Q: What does ML-DFT (r2SCAN) give for the (10-12) surface of ZrNbN2 in P63/mmc?
A: The E_vac − EF is 3.6 eV.